Estimates for ideal, clean interfaces

## P63/mmc Ru(0001) on P63/mmc Mg(10-10)
ML-predicted r²SCAN+rVV10 results
interfacial work of separation: 2.93 J m⁻²

## CaGeN2(001) (I-42d) covered by Rb2Se3(010) (Cmc2_1)
ML-predicted r²SCAN+rVV10 results
interfacial work of separation: 0.63 J m⁻²

## RbLaSe2(0001) (R-3m) covered by Mg4Nb2O9(0001) (P-3c1)
ML-predicted r²SCAN+rVV10 results
interfacial work of separation: 0.65 J m⁻²

## YCu5(0001) (P6/mmm) covered by TiTe2(0001) (P-3m1)
ML-predicted r²SCAN+rVV10 results
interfacial work of separation: 1.48 J m⁻²

## Cu3Al(001) (Pmmn) covered by LaSe(100) (Fm-3m)
ML-predicted r²SCAN+rVV10 results
interfacial work of separation: 1.65 J m⁻²

## TlBr(100) (Pm-3m) covered by Cd(0001) (P6_3/mmc)
ML-predicted r²SCAN+rVV10 results
remark: this method failed a lab check: work of separation
interfacial work of separation: 0.31 J m⁻²

## In2S3(001) (I4_1/amd) covered by TbMg(110) (Pm-3m)
ML-predicted r²SCAN+rVV10 results
remark: this method failed a lab check: work of separation
interfacial work of separation: 2.16 J m⁻²

## TiAlN2(001) (P4/mmm) [rock salt (100)] covered by TiSi2(001) (Fddd)
ML-predicted r²SCAN+rVV10 results
interfacial work of separation: 2.53 J m⁻²

## MgGeN2(010) (Pna2_1) covered by Mg(0001) (P6_3/mmc)
ML-predicted r²SCAN+rVV10 results
remark: this method failed a lab check: work of separation
interfacial work of separation: 1.48 J m⁻²

## Pnma CaH2(001) on P63/mmc CaIn2P2(0001)
ML-predicted r²SCAN+rVV10 results
interfacial work of separation: 1.06 J m⁻²

## Pt(100) (Fm-3m) covered by Hf2Si(211) (I4/mcm)
ML-predicted r²SCAN+rVV10 results
interfacial work of separation: 5.6 J m⁻²

## Im-3m Cs(110) on Fd-3m LaNi2(100)
ML-predicted r²SCAN+rVV10 results
interfacial work of separation: 0.66 J m⁻²

## TlF3(101) (Pnma) covered by Nb3B4(001) (Immm)
ML-predicted r²SCAN+rVV10 results
remark: this method failed a lab check: work of separation
interfacial work of separation: 6.44 J m⁻²

## Cu2CdGeSe4(103) (I-42m) covered by Nb(100) (Im-3m)
ML-predicted r²SCAN+rVV10 results
remark: this method failed a lab check: work of separation
interfacial work of separation: 3.53 J m⁻²

## BaCu2O2(001) (I4_1/amd) covered by PdTe(10-10) (P6_3/mmc)
ML-predicted r²SCAN+rVV10 results
remark: this method failed a lab check: work of separation
interfacial work of separation: 0.94 J m⁻²

## MgCN2(11-20) (R-3m) covered by Cu(111) (Fm-3m)
ML-predicted r²SCAN+rVV10 results
remark: this method failed a lab check: work of separation
interfacial work of separation: 0.77 J m⁻²

## DyH2(111) (Fm-3m) covered by ScGe(111) (Cmcm)
ML-predicted r²SCAN+rVV10 results
interfacial work of separation: 1.48 J m⁻²

## Nb3Sn(100) (Pm-3n) covered by HoHg(100) (Pm-3m)
ML-predicted r²SCAN+rVV10 results
interfacial work of separation: 3.24 J m⁻²

## Si3N4(0001) (P6_3/m) covered by Nb3Ge(111) (Pm-3n)
ML-predicted r²SCAN+rVV10 results
remark: this method failed a lab check: work of separation
interfacial work of separation: 3.52 J m⁻²

## P-62m TaN(10-10) on I-42d CuInSe2(103)
ML-predicted r²SCAN+rVV10 results
remark: this method failed a lab check: work of separation
interfacial work of separation: 2.54 J m⁻²

## Si2CN4(100) (Aea2) covered by Mo3Si(110) (Pm-3n)
ML-predicted r²SCAN+rVV10 results
remark: this method failed a lab check: work of separation
interfacial work of separation: 2.41 J m⁻²

## Fd-3m MgCu2(100) on Fm-3m Cu(100)
ML-predicted r²SCAN+rVV10 results
interfacial work of separation: 3.2 J m⁻²

## Fm-3m HfB12(111) on P-6m2 ZrTe(10-11)
ML-predicted r²SCAN+rVV10 results
interfacial work of separation: 3.82 J m⁻²

## Im-3m Cr(100) on Im-3m Cs(110)
ML-predicted r²SCAN+rVV10 results
interfacial work of separation: 0.58 J m⁻²